Estimates for ideal, clean interfaces

Compound & Theory & Remark & Result \\
\hline
P63/mcm Y5Ge3(10-10) on P63/mmc Ti(0001) & ML-estimated r2SCAN+rVV10 & - & separation work 3.12 J m⁻² \\
NbP (101) (I4$_1$md) on top of Er$_2$O$_2$Se (0001) (P$\bar{3}$m1) & ML-estimated r2SCAN+rVV10 & this method failed a lab check: work of separation & separation work 1.41 J m⁻² \\
Ta (110) (Im$\bar{3}$m) on top of Na (100) (Im$\bar{3}$m) & ML-estimated r2SCAN+rVV10 & - & separation work 1.18 J m⁻² \\
CuSe$_2$ (001) (Pnnm) on top of Fe (100) (Im$\bar{3}$m) & ML-estimated r2SCAN+rVV10 & - & separation work 2.51 J m⁻² \\
Mg$_2$V$_2$O$_7$ (010) (P$\bar{1}$) on top of SrMg$_2$N$_2$ (10$\bar{1}$1) (P$\bar{3}$m1) & ML-estimated r2SCAN+rVV10 & - & separation work 0.87 J m⁻² \\
Rb$_2$TeCl$_6$ (111) (Fm$\bar{3}$m) on top of YVO$_4$ (100) (I4$_1$/amd) & ML-estimated r2SCAN+rVV10 & - & separation work 0.52 J m⁻² \\
Mo (110) (Im$\bar{3}$m) on top of ScPO$_4$ (110) (I4$_1$/amd) & ML-estimated r2SCAN+rVV10 & this method failed a lab check: work of separation & separation work 1.4 J m⁻² \\
TaNi$_2$ (001) (I4/mmm) on top of Bi$_3$Se$_4$ (0001) (R$\bar{3}$m) & ML-estimated r2SCAN+rVV10 & - & separation work 2.26 J m⁻² \\
CdS (10$\bar{1}$0) (P6$_3$mc) on top of Ba$_2$SnO$_4$ (001) (I4/mmm) & ML-estimated r2SCAN+rVV10 & - & separation work 0.67 J m⁻² \\
Co$_2$MnSi (111) (Fm$\bar{3}$m) on top of ThRh$_3$ (111) (Pm$\bar{3}$m) & ML-estimated r2SCAN+rVV10 & - & separation work 3.94 J m⁻² \\
Mo (111) (Im$\bar{3}$m) on top of TaB (010) (Cmcm) & ML-estimated r2SCAN+rVV10 & - & separation work 5.44 J m⁻² \\
I4/mmm Gd2BiO2(001) on Fddd BaAu2P4(001) & ML-estimated r2SCAN+rVV10 & this method failed a lab check: work of separation & separation work 2.43 J m⁻² \\
MnIr (110) (P4/mmm) on top of LaOBr (001) (P4/nmm) & ML-estimated r2SCAN+rVV10 & this method failed a lab check: work of separation & separation work 0.52 J m⁻² \\
CuAu (110) (P4/mmm) on top of AgAlS$_2$ (110) (I$\bar{4}$2d) & ML-estimated r2SCAN+rVV10 & this method failed a lab check: work of separation & separation work 1.2 J m⁻² \\
Al (111)/rock salt-type TiN (001) interface & ML-estimated r2SCAN+rVV10 & this method has passed no lab check, and failed one on pairs that react & ideal work of separation (W$_{sep}$) 1.32 J m⁻² \\
Fm-3m ThP(100) on C2/c V2Se9(110) & ML-estimated r2SCAN+rVV10 & this method failed a lab check: work of separation & separation work 1.46 J m⁻² \\